| Compound | Space group | Functional | Wavenumber of the highest-lying longitudinal polar phonon [cm^-1] |
|---|---|---|---|
| CuAlP2Te6 | R3 | ML-r2SCAN and r2SCAN+rVV10 | 385 |
| SrC2S2O6F6 | R-3 | ML-r2SCAN and r2SCAN+rVV10 | 1339 |